Surrogate-model predictions

Q: What does ML-HSE06 give for Cu replacing an Al atom beside a C_O substitution in θ-Al2O3?
A: The energy gain upon C_O(-1) + Cu_Al(-2) → C_O–Cu_Al(-3) is -1 eV.